Estimates, from a fitted model

For each compound: ML-estimated volume per atom [Å³]; ML-estimated thermal conductivity [W m⁻¹ K⁻¹]; ML-estimated Young's modulus [gigapascals]; ML-estimated Debye temperature [K]
EuSi4Au2 18.77 8.9 110 269
MoSeO6 13.90 3.51 63 323
TeH6C2Cl4O 15.99 1.15 11 181
Si(CuTe2)2 26.6 4.78 40 186
Na2AgP (Cmcm, orthorhombic) 21.9 1.60 42 260
V2FeAg2.94Sr0.06O8 12.90 1.18 78 317
RbVAsO5 15.29 1.86 79 353
CuH10C4N6Cl2O4 10.56 2.23 26 314
Ba2P2PdS8 26.1 1.24 33 209
Te6H3BrNOF3 20.5 0.68 23 163
Ba2ReAgO6 14.87 1.19 80 249
SrLi2P2O7 12.38 1.66 79 474
CuS2I 25.0 2.12 37 198
Ho9Sb5O5 22.1 2.16 100 237
CsBiCdTe3 38.3 0.354 26 121
RbCr2Br5 29.8 0.93 19 133
Sr2CoSbO6 12.24 3.18 170 431
Tm2CuSe2S2O14 13.04 2.27 77 348
Na3Li2.3K0.7Co2F12 12.10 1.85 60 403
In2Ga2Fe2O9 (Pbam) 11.26 6.7 200 511
Co4SiAs4H12O22 9.98 2.09 74 427
PrGe2Zn2 19.43 16.2 100 299
Rb4Na2CuSi2O8 16.37 1.39 59 316
Ba2As0.99Sb1.01S5 27.6 0.71 42 216